BaGaHSn (#156), V$_{Sn}$ center by ML-DD-RSH-CAM (remark: further charges may be stable) => transition level above valence band (0/-1) 0.42 eV